Machine-learning estimates, not calculations

{"formula": "SiC", "sg": "P63mc", "case": "migration of interstitial Fe, 4H, charge +1", "xc": "estimated r2SCAN", "energy barrier for diffusion (excluding formation) [eV]": 2.35}
{"formula": "Si", "case": "Cd on the Si site paired with a Si vacancy, q = -4, diamond-cubic", "xc": "ML-HSE06", "hopping barrier for long-range diffusion [eV]": 2.07}
{"formula": "BAs", "sg": "F-43m", "case": "Si migration by the interstitial mechanism, zinc-blende, charge +2", "xc": "ML-estimated HSE06", "rate-limiting migration barrier [eV]": 1.63}
{"formula": "HfO2", "sg": "P21/c", "case": "N substituting O and migrating via a O vacancy [-1], monoclinic", "xc": "ML-estimated r2SCAN", "activation energy for migration [eV]": 3.03}
{"formula": "La2O3", "case": "mobile interstitial Ta carrying total charge +3, hexagonal", "xc": "ML-estimated HSE06", "migration enthalpy [eV]": 1.79}
{"formula": "InP", "case": "C_P–V_P complex with charge 0, zinc-blende", "xc": "ML-predicted r2SCAN", "rate-limiting migration barrier [eV]": 2.31}
{"formula": "SiO2", "sg": "P3221", "case": "migration of interstitial S, α-quartz, charge +1", "xc": "ML-predicted r2SCAN", "migration barrier [eV]": 0.84}
{"formula": "Al2O3", "sg": "R-3c", "case": "niobium migration by the vacancy mechanism, corundum, on Al's site, paired with a vacancy of Al, charge -2", "xc": "ML-estimated r2SCAN", "activation energy for migration [eV]": 2.65}
{"formula": "CaF2", "case": "interstitial In atom in the +1 charge state, fluorite-type", "xc": "ML-estimated HSE06", "migration barrier [eV]": 1.17}
{"formula": "In0.5Ga0.5As, with In and Ga in alternate (001) planes (the real alloy is mostly random)", "case": "mobile interstitial W [+1]", "xc": "surrogate HSE06", "hopping barrier for long-range diffusion [eV]": 0.82}
{"formula": "GeO2", "case": "interstitial N with charge +1, α-quartz", "xc": "ML-estimated HSE06", "migration barrier [eV]": 1.55}
{"formula": "SrTiO3", "sg": "I4/mcm", "case": "P hopping via vacancies, tetragonal, on O's site, paired with a vacancy of O, charge +1", "xc": "ML-estimated r2SCAN", "kinetic barrier to long-range diffusion [eV]": 1.34}
{"formula": "HfSiO4", "case": "Mn on interstitial sites in the +2 charge state, zircon-type", "xc": "surrogate r2SCAN", "hopping barrier for long-range diffusion [eV]": 0.41}
{"formula": "ZnS", "sg": "F-43m", "case": "Zr migration by the vacancy mechanism, zinc-blende, on Zn's site, paired with a vacancy of Zn, charge -1", "xc": "estimated HSE06", "long-range migration barrier [eV]": 1.65}
{"formula": "TiO2", "sg": "I41/amd", "case": "F hopping via vacancies, anatase, on O's site, paired with a vacancy of O, charge +1", "xc": "ML-predicted r2SCAN", "kinetic barrier to long-range diffusion [eV]": 2.35}
{"formula": "BeO", "sg": "P63mc", "case": "W migration by the interstitial mechanism, wurtzite, charge +1", "xc": "ML-estimated r2SCAN", "rate-limiting migration barrier [eV]": 2.04}
{"formula": "GaAs", "sg": "F-43m", "case": "Br on As moving with a neighbouring V_As carrying total charge +3, zinc-blende", "xc": "estimated HSE06", "kinetic barrier to long-range diffusion [eV]": 2.49}
{"formula": "Y3Al5O12", "sg": "Ia-3d", "case": "Bi_i(+1), garnet", "xc": "ML-predicted HSE06", "diffusion barrier [eV]": 1.01}
{"formula": "WS2", "case": "interstitial Ge atom with charge 0, bulk 2H", "xc": "ML-estimated r2SCAN", "migration energy [eV]": 1.13}
{"formula": "GaP", "sg": "F-43m", "case": "interstitially diffusing Si, q = -2, zinc-blende", "xc": "surrogate r2SCAN", "migration barrier [eV]": 0.95}
{"formula": "Ir", "sg": "Fm-3m", "case": "Li hopping via vacancies, fcc, on Ir's site, paired with a vacancy of Ir", "xc": "estimated r2SCAN", "migration barrier [eV]": 2.08}
{"formula": "C", "sg": "Fd-3m", "case": "Be migration by the interstitial mechanism, diamond-cubic, charge +2", "xc": "surrogate HSE06", "kinetic barrier to long-range diffusion [eV]": 1.34}
{"formula": "wurtzite GaN", "case": "Ti(i)(+4)", "xc": "ML-estimated HSE06", "migration barrier [eV]": 1.73}